Rough figures, taken from calculations and perturbed at random.

Modelling a Ga-on-Si substitution adjacent to a N-on-O substitution in alpha-quartz SiO2 (No. 154) with approximate r2SCAN, one finds that the lowest energy found relative to the nearest pair (charge -2, 3.53 Å apart) is about -0.72 eV.
Result for an Al-on-Si substitution adjacent to a Ti-on-Si substitution in 4H-SiC (No. 186), approximate r2SCAN level, lowest energy found relative to the nearest pair (charge -1, 4.36 Å apart): about 0.04 eV.
The short answer is that the approximate r2SCAN lowest energy found relative to the nearest pair (charge +4, 5.08 Å apart) for a Hf-on-In substitution adjacent to a Mo-on-In substitution in cubic In2O3 (remark: Hf_In–Mo_In(+4) may not be converged) is about -0.09 eV.
Approximate r2SCAN | a F-on-O substitution adjacent to a Ga-on-Hf substitution in ZrHfO4 (No. 7, ordered alloy) | lowest energy found relative to the nearest pair (charge 0, 4.74 Å apart) | about 0.30 eV
Modelling a S-on-C substitution adjacent to the C vacancy in 4H-SiC with approximate r2SCAN, one finds that the lowest energy found relative to the nearest pair (charge +2, 4.35 Å apart) is about 1.02 eV.
Note that the approximate r2SCAN lowest energy found relative to the nearest pair (charge +1, 5.28 Å apart) for a Cl-on-Se substitution adjacent to a Mo-on-W substitution in 2H-WSe2 is -0.1 eV.
For an Al-on-Hf substitution adjacent to a N-on-O substitution in ferroelectric orthorhombic HfO2, the lowest energy found relative to the nearest pair (charge -2, 4.18 Å apart) at the approximate r2SCAN level of theory is about -0.44 eV.
The approximate r2SCAN data give the lowest energy found relative to the nearest pair (charge 0, 4.52 Å apart) for substitutional Te adjacent to substitutional Zn in Si as 1.2 eV.
This section concerns Al on Y's site next to N on O's site in cubic Y2O3 (Ia-3), whose lowest energy found relative to the nearest pair (charge -1, 4.97 Å apart) in approximate r2SCAN is 0.3 eV.
The short answer is that the approximate r2SCAN lowest energy found relative to the nearest pair (charge 0, 4.23 Å apart) for Ge on Ga's site next to N on O's site in beta-Ga2O3 (C2/m) is 0.32 eV.
